Machine-learning estimates for known or invented materials

Zr2CuGa3 (Fmmm), (001) surface / ML-DFT (r2SCAN) / E_vac − E_F 3.9 eV
rhombohedral Zn4NbTa4N11 (R3), Zn interstitial (Zn_i), growth conditions giving the lowest defect formation energy / ML-r2SCAN with HSE06 band edges (remark: further charges may be stable) / formation energy with the Fermi level at midgap 0.9 eV
rhombohedral Rh9LaCa2 (R-3m), Rh–La exchange defect, charge: 0 / ML-DFT (r2SCAN) / swap energy ΔE_swap for two nearby atoms 2.8 eV
monoclinic Au4InZn6Y7 (C2/m) / ML-DFT (r2SCAN) / E_f -0.7 eV per atom
monoclinic Cu2SiSe3 (Cc), migration of the Cu interstitial, ion charge: 1, path: the easiest / ML-HSE06 on a learned potential's paths / barrier height for migration 0.1 eV
tetragonal TiZr3Sr4O12 (P4/mmm) / ML-DFT (r2SCAN) / clamped-ion permittivity ε_∞ computed with the r2SCAN functional 4.6
tetragonal YBa2PO6 (I4/m) / ML-GW (G0W0 from r2SCAN) / estimated energy band gap 6.8 eV
CrMo deposited on amorphous HfO2, interfacial oxygen 7 nm⁻² / ML-DFT (r2SCAN) (remark: a learned potential made the glass; this method failed a lab check) / eWF 4.4 eV
monoclinic Ga3LaCsP4 (Pm) / ML-DFT (r2SCAN) / B_0 47 GPa
monoclinic PrLi6Ba6CsSe11 (C2/m) / ML-r2SCAN+rVV10 / shear modulus 23 GPa
trigonal Ta2P4O15 (P-3) / ML-hybrid DFT (HSE06) / estimated energy band gap 5.3 eV
rhombohedral La2MnP4Os2Ru (R-3m) / ML-DFT (r2SCAN) / B_0 144 GPa
Ga0.8125In0.1875As/Zn0.625Hg0.375Te on AlSb(110) / ML-HSE06 with spin–orbit coupling (remark: this method failed a lab check) / conduction band offset (Hg0.375Zn0.625Te relative to In0.1875Ga0.8125As) 1.0 eV
hexagonal GaCa3 (P63/mmc) / ML-DFT (r2SCAN) (remark: without LO-TO splitting) / maximum zone-center phonon frequency (no LO-TO splitting) 191 cm⁻¹
amorphous Zr0.6Ga0.4O1.71Cl0.19/GaN heterojunction / ML-r2SCAN with hybrid band edges (remark: a learned potential made the glass; this method failed a lab check) / conduction band offset (Zr0.6Ga0.4O1.71Cl0.19 relative to GaN) 1.5 eV
cubic ReCr2 (Fd-3m) / ML-DFT (r2SCAN) / B_0 321 GPa
β-AlIn0.25Ga0.75O3/β-AlGaO3 on β-Al0.75Ga1.25O3(010) / an ML model of a dielectric-dependent hybrid with spin–orbit coupling (remark: this method failed a lab check) / conduction band offset (β-AlGaO3 relative to β-AlIn0.25Ga0.75O3) 0.5 eV
tetragonal Sc6Pr (P4/mmm), (102) facet / ML-DFT (r2SCAN) / E_vac − E_F 3.3 eV
Tl3BiBr6 (P42/m), (001) surface, from the bulk band edges / ML-hybrid DFT (HSE06) / ionization potential (IP) 6.7 eV
MgO(100)/Ag2ZnSiS4(010) junction / ML-r2SCAN+rVV10 with HSE06 band edges / valence band offset (MgO relative to Ag2ZnSiS4) -0.3 eV
tetragonal Al2O2Te (I4/mmm) / ML-r2SCANh / static dielectric constant ε_0 21
Rh2Sb on 4H-SiC(000-1) / ML-DFT (r2SCAN) / γ_int 0.7 J/m2
double perovskite IrGdSr2O6, (100) facet / ML-DFT (r2SCAN) / E_surf 1.3 J/m2
Se2V (P-62c), neutral V vacancy, V-rich / ML-DFT (r2SCAN) / defect formation enthalpy ΔH_f 4.5 eV